Neural-network predictions for possibly hypothetical materials (not first-principles results)

Q: What does ML-DFT-r2SCAN give for the Y3Si5/aluminum nitride (000-1) interface?
A: The interface energy is 1.40 J/m².

Q: What does ML-DFT-r2SCAN give for RhPb on Ge(111)?
A: The interface energy is 0.05 J/m².

Task: estimate the ML-DFT-r2SCAN result for Ru on F-terminated diamond(111).
Answer: interface energy -2.40 J/m²

Task: estimate the ML-DFT-r2SCAN result for the erbium monosilicide/H-terminated diamond(111) interface.
Answer: interface energy 0.33 J/m²

Task: estimate the ML-DFT-r2SCAN result for the NbAu2/silicon(111) interface, with Mg segregation.
Answer: interface energy 0.67 J/m²

Task: estimate the ML-DFT-r2SCAN result for the tantalum diboride/silicon(001) interface, with Ti segregation.
Answer: interface energy 0.99 J/m²

Task: estimate the ML-DFT-r2SCAN result for the TaNi2Ga/silicon(110) interface, with Pt segregation.
Answer: interface energy -0.02 J/m²

Q: What does ML-DFT-r2SCAN give for NbO on BP(001)?
A: The interface energy is -0.45 J/m².